Estimates for ideal, clean interfaces

Formula  Functional  Ideal work of separation [J m-2]
fcc Pt(111)/hexagonal Tm(10-10) stack  ML-r2SCAN+rVV10  5.26